ML estimates for possibly hypothetical materials:

When intermetallic Sc2Pd5Au (Pbam, #55) is calculated with ML-DFT-r2SCAN, the interband part of Im ε(ω) at a photon energy of 0.75 eV is 3.4. When a (12-30) slab of erbium scandium arsenide ErSc5As6 (P-6, #174) is calculated with ML-DFT-r2SCAN, the isotropic part of the surface stress tensor (positive for tension) is 1.0 N/m. When the lithium magnesium aluminum fluoride Li2MgAlF7 (Imma, #74) is calculated with ML-DFT-HSE06, the estimated smallest valence-to-conduction band separation at the same k-point is 9.5 eV. We ran ML-DFT-r2SCAN on Rh4Ni3Zn (P4/mmm) and found that its reflectance at 450 nm is 68 %. We ran ML-r²SCAN+rVV10 on Br2HNd (P63/mmc, #194) (remark: 4f levels left out) and found that its estimated smallest valence-to-conduction band separation at the same k-point is 4.2 eV. When Co3Hf3Pt7Rh3Ru2 (P-1, #2) is calculated with ML-DFT-r2SCAN, the ρ_0 × λ is 17 ×10⁻¹⁶ Ω m². When O2Se3Ti8 (C2/m, #12) is calculated with ML-DFT-r2SCAN, the Fermi-surface rms average of v_F is 2.0 ×10⁵ m/s. When the calcium gold tin germanide CaAu2SnGe (Pmmn, #59) is calculated with ML-DFT-r2SCAN, the ν is 0.37.